Approximate values from a learned model for real and hypothetical materials:

crystal	space group	functional	result
Ca₂Ni₃Sn₂	R3m	ML-r²SCAN	imaginary part of the interband dielectric function at 2 eV 11.4
Sr₂Zn₆Ge₃	P6̄2m	ML-r²SCAN	C44 43.0 GPa
KAuF₄	I4/mcm	ML-r²SCAN	C33 46 GPa
Sr₂Ca₂SbAs₂	P1̄	ML-r²SCAN+rVV10	DOS effective mass md* of the conduction band 1.49 m₀
RbLi₂I₃	I4/mmm	ML-r²SCAN with spin–orbit coupling	spin splitting of the valence band 0.00 meV
NbRh2B4	P63/mmc	ML-r²SCAN	reflectance (λ = 550 nm) 51.0 %
Ti₃ZnGa₂Ir₂Rh₃	P4/mmm	ML-r²SCAN	ωp,min 1.99 eV
GaCr(BF4)F2	P1	ML-r²SCAN+U	saturation magnetisation μ_0M_s 0.320 T
Sr₂TiRu₄Sb₃	P4̄m2	ML-r²SCAN	C66 57.6 GPa
Sr₂Ag₄Sn₃	Cmce	ML-r²SCAN	reflectance (λ = 450 nm) 55.6 %
BaGaBi₅Te₄S₆	P6̄m2	ML-r²SCAN+rVV10	predicted band gap including spin-orbit coupling 0.38 eV
Ra₂Cu₆P₅	I4/mmm	ML-r²SCAN	imaginary part of the interband dielectric function at 0.75 eV 24.6